Learned estimates of DFT results for possibly hypothetical materials (not calculations):

Formula  Symmetry  Functional  Refractive index n
Ag7HgTiTa7O24  P-1  ML-r2SCANh, of the electrons alone, at long wavelengths  2.32
Na2PuF6  C2/m  ML-HSE06  1.449
SrLa2O4  Pnma  ML-HSE06  1.98
Th14TaTe7CN17  P-4m2  ML-HSE06  2.81